{"compound": "CuAlTeS", "space_group": "Cc", "method": "ML-r2SCAN meta-GGA", "electronic permittivity": 7.43}
{"compound": "Ba₂LaLi₅S₆", "space_group": "C2/m", "system": "(010)-oriented surface, from the bulk band edges", "method": "ML-HSE06 hybrid DFT", "ionization potential [eV]": 5.17}
{"compound": "GaS", "space_group": "P63/mmc", "system": "interstitial Cu", "method": "an ML model of the study of a defect (r2SCAN+rVV10, against HSE06's band edges)", "remark": "further charges may be stable", "defect's formation energy in mid-gap, under the growth that favours it [eV]": 1.32}
{"compound": "amorphous Ge21S37Te42", "method": "ML-r2SCAN meta-GGA", "remark": "a learned potential made the glass", "static dielectric constant": 13.8}
{"compound": "La3In2Ge2P3", "space_group": "P-1", "method": "ML-r2SCAN meta-GGA", "shear modulus [GPa]": 34.1}
{"compound": "Rb2AgTaS4", "space_group": "Fddd", "system": "S migration by the vacancy mechanism, charge: -2, path: the easiest", "method": "ML-r2SCAN+rVV10 on a learned potential's paths", "migration barrier [eV]": 0.77}
{"compound": "monolayer Bi2Te3 on Pt(110)", "method": "ML-r2SCAN+rVV10", "unrelaxed work of separation [J/m²]": 2.72}
{"compound": "Sr₂LaMn₂S₇", "space_group": "I4/mmm", "method": "ML-HSE06 hybrid DFT", "estimated band gap [eV]": 0.00}
{"compound": "In₀.₅Ga₀.₅As₀.₀₆₂₅Sb₀.₉₃₇₅/InAlSb (56.25% In) heterostructure grown on GaSb(001)", "method": "ML-HSE06 with spin–orbit coupling", "remark": "this method failed a lab check", "electron barrier from the first layer into the second [eV]": 0.52}
{"compound": "K₄U₂Se₃S₃O₂", "space_group": "P312", "method": "ML-r2SCAN+rVV10", "shear modulus [GPa]": 13.1}
{"compound": "BaGa4Te7", "space_group": "Pmn21", "system": "Ga vacancy", "method": "ML-HSE06 hybrid DFT", "remark": "further charges may be stable", "transition level above valence band (0/-1) [eV]": 0.44}
{"compound": "NiCd2Se3", "space_group": "Cc", "system": "La on Ni's site, in the growth that favours it most", "method": "ML-r2SCAN+rVV10 with HSE06 band edges", "remark": "further charges may be stable", "formation energy with Fermi level in mid gap [eV]": 1.68}
{"compound": "Sn₇H₈N₂OS₂", "space_group": "P-1", "method": "ML-r2SCAN+rVV10", "hole mass [m_e]": 1.16}
{"compound": "Mg6Sc2Ga4O15", "space_group": "Cc", "method": "ML-r2SCAN meta-GGA", "electronic permittivity": 3.49}
{"compound": "CrGe₂", "space_group": "C2/m", "method": "ML-r2SCAN meta-GGA", "formation energy [eV per atom]": 0.12}
{"compound": "TiZnO₃", "space_group": "R-3", "method": "ML-r2SCAN+U+rVV10", "bulk modulus [GPa]": 199}
{"compound": "LuAgGe₂Se₄", "space_group": "P2₁/m", "method": "ML-HSE06 hybrid DFT", "estimated band gap [eV]": 1.32}
{"compound": "La3Mg2Sc8Te17", "space_group": "Cmcm", "method": "ML-r2SCAN+rVV10, from the Fermi surface", "mean plasma frequency [eV]": 1.46}
{"compound": "amorphous Ga–As–Te–Se (12 at.% Ga, 49 at.% As, 10 at.% Te and 29 at.% Se)", "method": "ML-HSE06 hybrid DFT", "remark": "a learned potential made the glass", "estimated gap without tail states [eV]": 1.76}
{"compound": "Sr7Fe(RuO3)6", "space_group": "R-3", "method": "ML-r2SCAN+U", "shear modulus [GPa]": 64}
{"compound": "VIr/F-terminated diamond(111) Schottky contact", "method": "ML-r2SCAN with HSE06 band edges", "remark": "this method failed a lab check", "electron barrier [eV]": 0.82}
{"compound": "Cd₄TeSeS₂", "space_group": "I-42m", "system": "vanadium-on-cadmium substitution", "method": "ML-r2SCAN+rVV10 with HSE06 band edges", "remark": "further charges may be stable", "transition level above valence band (+1/0) [eV]": 1.28}
{"compound": "Li₂SbVO₄F₄", "space_group": "P-1", "method": "ML-r2SCAN+rVV10", "estimated band gap [eV]": 2.82}
{"compound": "TaNb6PdSe", "space_group": "P4/nmm", "method": "ML-r2SCAN meta-GGA", "remark": "without LO-TO splitting", "highest zone-center phonon frequency [cm⁻¹]": 258}
{"compound": "amorphous Si₀.₃₈₈N₀.₆₁₂:H (33 at.% H, mass density 2.031 g cm⁻³)", "method": "ML-r2SCAN meta-GGA", "remark": "a learned potential made the glass", "static dielectric constant": 5.21}
{"compound": "amorphous Hf-B-P-O-N (cation ratio Hf:B:P = 39:34:27, N/(N+O) = 0.15)", "method": "ML-r2SCAN meta-GGA", "remark": "a learned potential made the glass", "static dielectric constant": 9.1}
{"compound": "Ag₂SnHgTeSe₃", "space_group": "Cccm", "system": "Hg and Ag on each other's sites, charge: 0", "method": "ML-r2SCAN+rVV10", "energy to exchange two nearby atoms [eV]": 0.14}
{"compound": "BiPb on a ZrO₂ substrate", "method": "ML-r2SCAN meta-GGA", "remark": "a learned potential made the glass", "unrelaxed work of separation [J/m²]": 0.21}
{"compound": "Ba3Te4I2", "space_group": "C2/c", "system": "Ba vacancy", "method": "ML-r2SCAN+rVV10 with HSE06 band edges", "remark": "further charges may be stable", "transition level above valence band (0/-1) [eV]": 0.50}
{"compound": "bilayer of IrO₂", "method": "ML-r2SCAN+rVV10", "remark": "this method failed a lab check", "work of separation [J/m²]": 0.449}
{"compound": "SrPd₆As₄", "space_group": "P321", "method": "ML-r2SCAN meta-GGA", "plasma frequency [eV]": 2.94}
{"compound": "film of Rb₂O(110) (Fm-3m) on Te(10-10) (P3₁21)", "method": "ML-r2SCAN+rVV10", "remark": "this method failed a lab check", "work of separation [J/m²]": 0.84}